CrCaAs2 (P4bm); ML-r2SCAN; ħω_p (max) 4.53 eV